Estimated by a model fitted to DFT

Compound & Space group & System & Theory & Remark & Result \\
\hline
β-gallia & - & complex of Ca on the Ga site and Sc on the Ga site (Ca_Ga–Sc_Ga) & surrogate HSE06 hybrid DFT & shallow levels aren't counted & E(0/+1) - E_VBM 0.5 eV \\
o-hafnium dioxide & Pca21 & complex of Cd on the Hf site and Ta on the Hf site (Cd_Hf–Ta_Hf) & surrogate HSE06 hybrid DFT & shallow levels aren't counted & E(−2/−1) - E_VBM 5.03 eV \\
4H-carborundum & - & complex of Ag on the Si site and Cl on the Si site (Ag_Si–Cl_Si) & ML-HSE06 hybrid DFT & shallow levels aren't counted & E(+1/+2) - E_VBM 0.47 eV \\